Rough figures, taken from calculations and perturbed at random.

Evaluating the energy at the substitutional site in the second Si atomic layer relative to the main interface site for magnesium substituted for germanium or silicon at the interface of Ge grown on Si(110) (1.59·10¹⁴ at./cm²) with approximate DFT-r2SCAN gives 0.9 eV.
The valence-band offset (AlAs0.4375P0.5625 minus AlAs0.6875P0.3125) obtained with approximate HSE06+SOC for AlAs0.4375P0.5625/AlAs0.6875P0.3125 on GaAs(001) is -0.22 eV.
Next is silicon sitting on gallium or indium sites where the In0.25Ga0.75As layer meets the underlying GaAs(001) (1.56·10¹⁴ at./cm²), where approximate DFT-r2SCAN puts the impurity energy difference (In0.25Ga0.75As bulk minus GaAs bulk) at 0.0 eV.
The value we adopt for the approximate DFT-HSE06 double donor level (2+/1+) above Ev of N on O's site next to Si on Y's site in cubic Y2O3 (Ia-3) is about 2.21 eV.
For In in place of Ge or Si at the interface of Ge on Si(111) (1.95×10¹⁴ per cm²), the partitioning energy (bulk Ge minus bulk Si) at the approximate DFT-r2SCAN level of theory is -0.3 eV.
Within approximate DFT-HSE06, the pair binding energy (N_O (q = +4) + Si_Ga (q = +1) + h⁺ → (N_O-Si_Ga) (q = +6), > 0 is attractive) for the (N_O + Si_Ga) complex in monoclinic Ga2O3 (remark: the host may rearrange around N_O–Si_Ga(+6); N_O–Si_Ga(+6) may not be converged) comes to about -1.79 eV.
With approximate DFT-r2SCAN, the migration barrier in the (1 0 0) plane for S_i diffusion in YF3 (Pnma, orthorhombic, 2- charge state) is about 1.15 eV.
Modelling the PdSi (111)/GaSb (110) interface (remark: this method failed a lab check: a barrier's change between two metals on one substrate) with approximate r2SCAN+rVV10 with HSE06 band edges, one finds that the n-type barrier height is 0.76 eV.
With approximate DFT-r2SCAN, the minimum energy found with respect to the nearest pair for charge -2 and defect–defect distance 4.52 Å for the (S_P + V_Ga) complex in zinc-blende GaP is 0.8 eV.
Modelling Ti5Ge3 on InP(110) (remark: this method failed a lab check: a barrier's change between two contacts on one III–V crystal; this method failed a lab check: a barrier's change between two nitrides or other such compounds on Si or Ge) with approximate r2SCAN with HSE06 band edges, one finds that the p-type barrier height is about 1.2 eV.
Note on the (La_Zr + N_O) complex in monoclinic ZrO2: metastable triple donor level (3+/2+) above Ev with approximate DFT-HSE06 is 1.59 eV.
For the migration barrier along [0 1 0] for Au_i diffusion in Ga2O3 (C2/m, β-phase, 1+ charge state), the approximate DFT-HSE06 value is 0.31 eV.
Applied to the (Cl_O + Sr_Zr) complex in monoclinic ZrO2 (P21/c) (remark: Cl_O–Sr_Zr(+1) has rearranged away from the named sites; the host may rearrange around Cl_O–Sr_Zr(+1)), approximate DFT-HSE06 gives the metastable donor level (1+/0) below Ec as about 4.11 eV.
The value we adopt for the approximate DFT-r2SCAN upper bound on the 3D migration barrier of Li_i diffusion in BeO (P63mc, wurtzite, 1+ charge state) is 1.83 eV.
The energy of segregation to the interface from within AlAs obtained with approximate DFT-r2SCAN for Be in place of Al or Ga at the interface of AlAs on GaAs(001) (1.56×10¹⁴ per cm²) is -0.3 eV.
Modelling a PtTeS/MoSeS heterobilayer with approximate r2SCAN+rVV10 with HSE06 band edges, one finds that the conduction-band offset (PtTeS minus MoSeS) is about -0.90 eV.
The valence-band offset (AgTaO3 minus Ba0.5Sr0.5Sn0.5Ti0.5O3) obtained with approximate dielectric-dependent hybrid+SOC for the AgTaO3/Ba0.5Sr0.5Sn0.5Ti0.5O3 heterojunction on AgTaO3(001) is about 0.86 eV.
Within approximate HSE06 (Ansatz, on a learned potential's structure, mesh ang: 24), the grain boundary segregation energy per defect for a Σ13(510) grain boundary in molybdenum with one carbon atom occupying interstice 1 and another replacing the host atom at the compressed site comes to -1.98 eV.
